Estimates, from a fitted model

# ML-estimated Debye θ [kelvin]; ML-estimated bulk modulus [GPa]; ML-estimated volume per atom [Å³ per atom]; ML-estimated heat conductivity [W/(cm K)]
Sm3Cu14Pd3: 295 117 15.0 0.426
TaSi2Ni2: 396 200 12.7 0.222
LaPdSn₃: 212 77 25 0.190
Yb(GaAg)₂: 206 78 19.7 0.328
CeTi₂Ga₂₀: 289 82 17.8 0.134
AlBF: 609 79 11.1 0.175
BaBi: 140 29.9 42 0.0383
V4Sb3: 263 73 18.1 0.0372
Ag2Te8O17: 244 44.6 15.3 0.0123
CuTe₃.₉Ir₂S₀.₁: 160 83 23 0.0342
Sr₂Y₄TeRu₅O₂₀: 448 150 12.7 0.0208
Ga₀.₉₁Te₁.₉₈Se₀.₀₂: 194 27.3 31 0.0108
Tl₃CuAu₉: 135 104 18.4 0.365
Mn₃Ni₈Ge₅: 296 143 12.5 0.119
Sr₆ZnCd₂P₆: 290 51 26 0.0149
K₀.₉₈Li₀.₀₂H₃Se₂O₆: 264 20.0 13.2 0.0118
CeCuAs₂ (P4/nmm): 269 86 20 0.073
SiCl2O5: 272 18.3 16.1 0.0397
Hf0.4Ti0.6: 284 104 19.5 0.192
Lu₃Mn₄Sn₁₃: 236 66 22 0.087
ScSGe: 415 89 18.6 0.209
Ni₂RuSi₂ (I4/mmm): 395 201 12.0 0.152
LuGG (Lu₃Ga₅O₁₂): 505 183 11.4 0.074
K₆CrF₁₂: 273 26.4 17.1 0.0143
Re0.9Si0.1: 350 351 14.3 0.154
Lu₀.₈Sc₀.₂MnSi: 358 112 17.2 0.0328
LaMo₂Mn₂H: 309 113 16.0 0.0477
Be₀.₉₂Ga₀.₀₈ (P6₃/mmc): 1037 112 8.8 0.78
Zr₅AgBr₃ (P6₃/mcm): 223 74 23 0.0235
ZrNbPN₃: 600 226 11.6 0.072
Nb₇Fe₃C₈: 580 268 11.1 0.115
TaReGe: 303 248 15.6 0.076